Neural-network predictions for real and hypothetical materials (not calculations):

[ML-HSE06 + SOC] In0.1875Al0.0625Ga0.75As/Ga0.125Al0.875As on a (110) In0.325Ga0.675As substrate (remark: this method failed a lab check): Ev(first layer) - Ev(second layer) = 0.41 eV
[ML-r2SCAN] Ti19Tc7AsRu7Rh3 (#1), (01-1) surface: surface energy per unit area = 2.74 J/m²
[ML-r²SCAN with hybrid band edges] amorphous Si0.6Dy0.4O1.8 on GaN (remark: a learned potential made the glass; this method failed a lab check; 4f levels left out): electron injection barrier = 3.05 eV
[ML-r2SCAN] Zr3ZnN (#62), V_N^0 center, N-rich chemical potentials: defect formation energy = 4.73 eV
[ML-r²SCAN+rVV10 with HSE06 band edges] rhombohedral CaPtF6(01-12) deposited on cubic BaSnO3(100): Ev(film) - Ev(substrate) = -1.25 eV
[ML-r²SCANh] InWN3 (Cc) (remark: without LO-TO splitting): ω_max(Γ) = 1110 cm-1
[ML-r2SCAN] Rb4TlF5 (I4): high-frequency dielectric constant = 2.35
[ML-r²SCAN+rVV10 with HSE06 band edges] tetragonal RuIn3(001) deposited on SiC(110) [F-43m]: Ev(film) - Ev(substrate) = 1.30 eV